Machine-learning estimates, not calculations

HZO (HfZrO4) (space group Pc), P_{O}-N_{i} pair, atomically ordered alloy by surrogate HSE06 → binding energy (positive if they attract) (between neutral defects) 1.86 eV
HfO2 (space group Pca21), La on Hf's site next to Lu on Hf's site by ML-HSE06 → binding energy (positive if they attract) (La_Hf(+1) + Lu_Hf(-1) → La_Hf–Lu_Hf(0)) 0.71 eV
gallium(III) nitride (GaN), O_{N}-Sb_{Ga} pair by ML-predicted HSE06 → binding energy (positive if they attract) (O_N(+1) + Sb_Ga(+2) + e⁻ → O_N–Sb_Ga(+2)) -0.36 eV
m-zirconium dioxide, In_{Zr}-Nb_{Zr} pair by ML-HSE06 → binding energy (positive if they attract) (In_Zr(-1) + Nb_Zr(+1) → In_Zr–Nb_Zr(0)) 0.31 eV
gallium(III) arsenide (GaAs), Si_{Ga}-Co_{i} pair by ML-estimated HSE06 → binding energy (positive if they attract) (Si_Ga(+1) + Co_i(+1) → Si_Ga–Co_i(+2)) -0.37 eV
rutile SnO2 (space group P42/mnm), Ni on Sn's site next to interstitial Be by ML-estimated HSE06 → binding energy (positive if they attract) (between neutral defects) 5.14 eV
zinc-blende AlAs (space group F-43m), Se on As's site next to Si on Al's site by ML-predicted HSE06 → binding energy (positive if they attract) (Se_As(+1) + Si_Al(+1) → Se_As–Si_Al(+2)) -0.6 eV
Si2N2O (space group Cmc21), S on N's site next to interstitial Cr by ML-HSE06 → binding energy (positive if they attract) (S_N(+1) + Cr_i(+2) → S_N–Cr_i(+3)) -1.66 eV
hexagonal boron nitride, Cd_{B}-Sn_{B} pair by estimated HSE06 → binding energy (positive if they attract) (between neutral defects) 2.92 eV
zinc blende boron arsenide, Ta_{B}-Cu_{i} pair by surrogate HSE06 → binding energy (positive if they attract) (Ta_B(+2) + Cu_i(+1) → Ta_B–Cu_i(+3)) -0.5 eV
4H-silicon carbide, Sn_{Si}-V_{Si} pair by estimated HSE06 → binding energy (positive if they attract) (Sn_Si(0) + v_Si(-2) → Sn_Si–v_Si(-2)) 0.25 eV
alpha-quartz silicon dioxide (space group P3221), C_{O}-O_{i} pair by estimated HSE06 → binding energy (positive if they attract) (C_O(+2) + O_i(0) → C_O–O_i(+2)) 5.16 eV